formula & symmetry & case & theory & remark & result \\
\hline
Cd3 Gd2 Pd2 & #65 & - & ML-r2SCAN & - & shear modulus 28.0 GPa \\
BaTiO3–Sr0.5Pb0.5HfO3 heterointerface on Ba0.5Ca0.5HfO3(001) & - & - & an ML model of a dielectric-dependent hybrid + SOC & this method failed a lab check & CBM of Sr0.5Pb0.5HfO3 relative to BaTiO3 1.57 eV \\
Ga1 Sn2 Y8 & #12 & - & ML-r2SCAN & - & incompressibility 53 GPa \\
TmMg(111)/YPtSb(110) stack & - & - & ML-r²SCAN+rVV10 with HSE06 band edges & this method failed a lab check; 4f levels left out & electron injection barrier 0.70 eV \\
Au(001) on CeO2(111) (fluorite structure) & - & - & ML-r²SCAN+rVV10 with HSE06 band edges & - & electron injection barrier 0.95 eV \\
Y(0001) on top of CaZrO3(001) (orthorhombic perovskite type) & - & - & ML-r²SCAN+rVV10 with HSE06 band edges & - & electron injection barrier 0.75 eV \\
Cd0.625Mg0.375Te/InSb on CdTe(001) & - & - & ML-HSE06 + SOC & this method failed a lab check & CBM of InSb relative to Cd0.625Mg0.375Te -0.77 eV \\
Ca3C2 & C2/m & (001) surface & ML-r2SCAN & - & work function Φ 3.10 eV \\
a-(B2O3)0.325(SiO2)0.543(ZrO2)0.132 & - & - & ML-r²SCAN+rVV10 & a learned potential made the glass & modulus of elasticity 43.6 GPa \\
ordered TaMo0.5W0.5(110) & #225 & - & an ML model of the study of adsorption in HSE06 (starting from r²SCAN's structures) & - & HSE06-calculated hydrogen adsorption energy ΔE_H -1.10 eV \\
TaIr3 in contact with β-Ga2O3(100) & - & - & ML-r2SCAN & - & specific interfacial energy 2.16 J/m² \\
Ba4Ca9Si2Ge24Pd11 & P42/n & - & ML-r2SCAN & - & ΔHf -0.65 eV atom⁻¹ \\